To the reader: each result here is what a machine-learned model estimates the named functional would give, not a calculation or measurement. Some random noise has been added.

Checked the ML-predicted HSE06 pair dissociation energy (energy needed to split the neutral pair into isolated neutral defects) for Mg substituting for Si in the first coordination shell of the Na_Ge substitutional defect in SiGe (F-43m) and got about 1.9 eV.
The pair dissociation energy (energy needed to split the neutral pair into isolated neutral defects) that ML-predicted HSE06 assigns to a single Y atom replacing Ge in the first coordination shell of a single H interstitial in germanium is about 2.21 eV.
With ML-predicted HSE06, the defect-defect binding energy for the Re_Ge substitutional defect and one Sb atom in place of a host Ge atom on neighbouring sites in SiGe, ordered as zinc blende (the real alloy is random) (remark: all defects neutral) is 1.36 eV.
Result for the Cr_i defect next to a substitutional Li atom in Si (Fd-3m), ML-predicted HSE06 level, neutral complex binding energy: about 2.62 eV.
Entry for the Mn_Si substitutional defect in the first coordination shell of substitutional Nb on the Ge site in SiGe (F-43m): ML-predicted HSE06 binding energy (neutral pair relative to its separate neutral parts, positive if bound) = 3.09 eV.
In the case of vanadium substituting for Ge directly beside the As-on-Ge substitution in SiGe, ordered as zinc blende (the real alloy is random), the neutral-state binding energy from ML-predicted HSE06 is 1.0 eV.
ML-predicted HSE06 | substitutional Cr on the Ge site adjacent to a single N interstitial in Ge (Fd-3m) (remark: all defects neutral) | binding energy | 2.74 eV
Q: What is the ML-predicted HSE06 neutral-pair binding energy (positive when the pair is more stable than its separate neutral parts) for a pair of adjacent defects in SiGe comprising Bi at a site normally held by Si and vanadium on the Ge sublattice? A: about 1.2 eV.
Evaluating the binding energy (cost of moving the two defects far apart, all species neutral) for interstitial Li as a nearest neighbour of substitutional Pd in germanium with ML-predicted HSE06 gives about 1.56 eV.
Note on Re substituting for Si and substitutional Hf on the Si site in adjacent positions in the SiGe, ordered as zinc blende (the real alloy is random) lattice: pair dissociation energy (energy needed to split the neutral pair into isolated neutral defects) with ML-predicted HSE06 is 0.9 eV.
